Surrogate-model predictions

crystal, method, ideal work of separation (W_sep) [J/m^2]
CuTe(001) (Pmmn) on top of K(110) (Im-3m), ML-estimated r2SCAN+rVV10, 0.86
Ag(111) (Fm-3m) on top of TaNi3(100) (Pmmn), ML-estimated r2SCAN+rVV10, 2.99